These calculated values have been blurred a little, so none is exact.

According to approximate HSE06, the transition level ε(+1/0) measured from the VBM for the C-C pair (C<sub>Si</sub>–C<sub>Si</sub>) in 3C-SiC (F-43m) equals about -0.2 eV.
With the approximate r2SCAN functional, the segregation energy from bulk Si for H as an interstitial at the interface of Si0.5Ge0.5 on Si(001) (0.84×10¹⁴ per cm²) (remark: the alloy is an ordered stand-in) works out to about 0.01 eV.
The approximate r2SCAN+rVV10 with HSE06 band edges prediction for the E<sub>c</sub>(PtGeSe) - E<sub>c</sub>(InAs) of orthorhombic PtGeSe(010) deposited on cubic InAs(100) is about 0.33 eV.
The approximate HSE06 prediction for the binding energy for neutral defects (energy cost of separating the pair) of the F-vacancy pair (F<sub>O</sub>–V<sub>Sr</sub>) in tetragonal SrTiO<sub>3</sub> (remark: sensitive to the host's soft mode; the perfect host can distort, which the reference lacks; the host may rearrange around v_Sr(0)) is about 2.51 eV.
Result for migration of the Zn<sub>Pt</sub>–V<sub>Pt</sub> pair in fcc Pt (Fm-3m), approximate r2SCAN level, vacancy formation energy: about 0.3 eV.
If you need the E<sub>rel</sub> (lowest found at r = 4.7 Å, q = -2, zero at the nearest pair) for the Be-C pair (Be<sub>Ga</sub>–C<sub>As</sub>) in zinc blende GaAs, approximate r2SCAN gives -0.18 eV.
The predicted upper bound to the energy barrier for migration in three dimensions for diffusion of interstitial Br in zircon-type HfSiO<sub>4</sub> (I4<sub>1</sub>/amd, -1 charge state) (remark: In r2SCAN a form with the displaced host atom further from the guest, or the host further rearranged, lies up to 1.1 eV below the lowest compact form), using approximate r2SCAN, is about 1.0 eV.
[approximate r2SCAN] The band offset shift (GaP − Si) for C_Si at the GaP/Si(001) heterointerface (sheet concentration of 0.84×10¹⁴ atoms/cm²) is about 0.0 eV.
Using approximate HSE06, we find that the binding energy for neutral defects (energy cost of separating the pair) for the La-vacancy pair (La<sub>Ca</sub>–V<sub>Ca</sub>) in cubic CaF<sub>2</sub> (remark: the host may rearrange around v_Ca(0)) is about 7.8 eV.
Evaluating the bulk-to-interface segregation energy ΔE<sub>seg</sub> (AlN bulk reference) for Te_N at the AlN/GaN(0001) interface (sheet concentration of 2.85×10¹⁴ atoms/cm²) with approximate r2SCAN gives about -1.35 eV.
The short answer is that the approximate r2SCAN+rVV10 separation work for C15 YNi<sub>2</sub>(110) deposited on tetragonal Cu<sub>2</sub>ZnGeSe<sub>4</sub>(101) (remark: this method failed a lab check: work of separation) is 2.51 J m⁻².
Next is migration of the Ga<sub>Al</sub>–V<sub>Al</sub> pair in wurtzite AlN (P6<sub>3</sub>mc, -3 charge state), where approximate HSE06 puts the (0 0 1) in-plane migration barrier at 2.01 eV.
Based on approximate HSE06, the binding energy for neutral defects (energy cost of separating the pair) for the O-Si pair (O<sub>As</sub>–Si<sub>As</sub>) in zinc blende GaAs is estimated at 1.69 eV.
Method: approximate HSE06 + SOC; property: E<sub>c</sub>(InAs<sub>0.6875</sub>Sb<sub>0.3125</sub>) - E<sub>c</sub>(Al<sub>0.8125</sub>Ga<sub>0.1875</sub>Sb); structure: the junction between Al<sub>0.8125</sub>Ga<sub>0.1875</sub>Sb and InAs<sub>0.6875</sub>Sb<sub>0.3125</sub> on a (001) InAs<sub>0.6875</sub>Sb<sub>0.3125</sub> substrate (remark: a layer has next to no gap); value: -1.19 eV.
With the approximate HSE06 functional, the binding energy for Zn<sub>Ga</sub>′ + Zn<sub>Ga</sub>′ -> (Zn<sub>Ga</sub>–Zn<sub>Ga</sub>)′′ (energy cost of separating the pair) for the Zn-Zn pair (Zn<sub>Ga</sub>–Zn<sub>Ga</sub>) in CuAu-I ordered In<sub>0.5</sub>Ga<sub>0.5</sub>As (P-4m2, compositionally ordered alloy) works out to -0.74 eV.
We report the approximate HSE06 E<sub>mig</sub> for 3D diffusion for diffusion of interstitial Be in zinc blende GaP (F-43m, +2 charge state) as 1.81 eV.
In this work, the highest TS energy among impurity hops for migration of the N<sub>C</sub>–V<sub>C</sub> pair in rock salt TiC (Fm-3m) at the approximate r2SCAN level is about 4.44 eV.
For layered LiNbO<sub>2</sub>(0001) covered by tetragonal Hf<sub>5</sub>Te<sub>4</sub>(110) (remark: this method failed a lab check: a barrier's change between two metals on one substrate), the approximate r2SCAN+rVV10 with HSE06 band edges n-type SBH is about 2.30 eV.
